Values estimated by a neural network (not first-principles results)

When Ge2 Mg1 O8 Ra3 [P-3m1] is calculated with ML-r2SCAN, the electron band mass is 0.34 m₀.
We ran ML-r2SCAN+rVV10 on Cs2 O2 Sr1 (0001) [R-3m] and found that its ionization potential (IP) is 1.56 eV.